A fitted model's guesses for materials that may not exist (not simulated directly)

crystal	functional	remark	Schottky barrier height for electrons [eV]
PtCoO2 on GaN(10-10)	ML-r2SCAN with HSE06 band edges	this method failed a lab check	1.47
Sc5Si3/O-terminated diamond (100) Schottky contact	ML-r2SCAN with HSE06 band edges	this method failed a lab check	3.24
TiCu/Si (110) Schottky contact	ML-r2SCAN with HSE06 band edges	this method failed a lab check	0.34
Zr3In/InAs (100) Schottky contact	ML-r2SCAN with HSE06 band edges	this method failed a lab check	-0.49
TiGa3/SiGe (110) Schottky contact	ML-r2SCAN with HSE06 band edges	this method failed a lab check	0.63
VSi2 on AlN(0001)	ML-r2SCAN with HSE06 band edges	this method failed a lab check	2.75
TaMoN/3C-SiC (110) Schottky contact	ML-r2SCAN with HSE06 band edges	this method failed a lab check	0.48
NbB2 on GaN(0001)	ML-r2SCAN with HSE06 band edges	this method failed a lab check	1.74
MoPt2Si3/N-terminated diamond (100) Schottky contact	ML-r2SCAN with HSE06 band edges	this method failed a lab check	3.27
TiIr3/AlGaN2 (0001) Schottky contact	ML-r2SCAN with HSE06 band edges	this method failed a lab check	2.00
PdCu3/c-BN (110) Schottky contact	ML-r2SCAN with HSE06 band edges	this method failed a lab check	2.80
TaB2 on AlGaN2(0001)	ML-r2SCAN with HSE06 band edges	this method failed a lab check	2.53